Within ML-DFT (r2SCAN), YMg2Zn (Cmcm) is found to have a stiffness coefficient c12 of 35 GPa. Within ML-DFT (r2SCAN), Cu3PdSr2Ge4 (P-4m2) is found to have a stiffness coefficient c12 of 42 GPa. Th3Ge2C (Pnma) was studied in ML-DFT (r2SCAN), where its stiffness coefficient c12 equals 57 GPa. Au3Pt2Y3 (Cmcm) was studied in ML-DFT (r2SCAN), where its stiffness coefficient c12 equals 97 GPa. AlCr3O13P3 (P21/m) was studied in ML-r²SCAN+U, where its stiffness coefficient c12 equals 70 GPa. SnAl2Y (P4/mmm) was studied in ML-DFT (r2SCAN), where its stiffness coefficient c12 equals 51 GPa. Within ML-DFT (r2SCAN), Si3Au3Al2 (P63/mcm) is found to have a stiffness coefficient c12 of 102 GPa. Within ML-r²SCAN+rVV10, Sb3O4 (P21/c) is found to have a stiffness coefficient c12 of 12 GPa. Within ML-DFT (r2SCAN), YCu5Ca2 (I4/mmm) is found to have a stiffness coefficient c12 of 43 GPa. Within ML-r²SCAN+rVV10, SnSc8Sb3Te4 (R-3m) is found to have a stiffness coefficient c12 of 36 GPa. Y5ScAl9Ge3Rh4 (Imm2) was studied in ML-DFT (r2SCAN), where its stiffness coefficient c12 equals 76 GPa. Within ML-DFT (r2SCAN), MnPNiAl (Cm) is found to have a stiffness coefficient c12 of 70 GPa. Ca6Hg3CrO12 (Pm) was studied in ML-r²SCAN+U, where its stiffness coefficient c12 equals 50 GPa. Within ML-DFT (r2SCAN), Cu5Pt6Ge (Cmmm) is found to have a stiffness coefficient c12 of 160 GPa. Within ML-DFT (r2SCAN), beryllium silicon nitride (P-62c) is found to have a stiffness coefficient c12 of 127 GPa. Within ML-DFT (r2SCAN), Ga2PdSr8 (C2/m) is found to have a stiffness coefficient c12 of 14 GPa. Within ML-DFT (r2SCAN), Cu7AgLa2 (P-4m2) is found to have a stiffness coefficient c12 of 73 GPa. Within ML-DFT (r2SCAN), Rh5Sc2Si3 (Cmc21) is found to have a stiffness coefficient c12 of 142 GPa. BaAlSi2Mo4Pd4 (C2) was studied in ML-DFT (r2SCAN), where its stiffness coefficient c12 equals 95 GPa. Rh2Ru2SnGa3Sr2 (P-3m1) was studied in ML-DFT (r2SCAN), where its stiffness coefficient c12 equals 74 GPa. AgYO2 (P3m1) was studied in ML-DFT (r2SCAN), where its stiffness coefficient c12 equals 75 GPa. GdPd3As2 (C2/m) was studied in ML-DFT (r2SCAN), where its stiffness coefficient c12 equals 100 GPa. Sr2B3P3 (Immm) was studied in ML-DFT (r2SCAN), where its stiffness coefficient c12 equals 36 GPa. Within ML-DFT (r2SCAN), PtPdTbAs2 (I4/mmm) is found to have a stiffness coefficient c12 of 92 GPa. Mn2Fe2Si2C (C2/m) was studied in ML-DFT (r2SCAN), where its stiffness coefficient c12 equals 89 GPa. Within ML-DFT (r2SCAN), V2CsAsO8 (P-3) is found to have a stiffness coefficient c12 of 12 GPa. Zn5V (Cmmm) was studied in ML-DFT (r2SCAN), where its stiffness coefficient c12 equals 73 GPa. ytterbium disilicide (P63/mmc) was studied in ML-DFT (r2SCAN), where its stiffness coefficient c12 equals 56 GPa. Within ML-DFT (r2SCAN), Ni3Co21Sc4P14 (Pc) is found to have a stiffness coefficient c12 of 138 GPa. Within ML-DFT (r2SCAN), Sr8FeGa2 (C2/m) is found to have a stiffness coefficient c12 of 12 GPa. Within ML-DFT (r2SCAN), CrHf6Si2 (P-62m) is found to have a stiffness coefficient c12 of 87 GPa. Within ML-r²SCAN+rVV10, Be2SO4 (P2/c) is found to have a stiffness coefficient c12 of 45 GPa.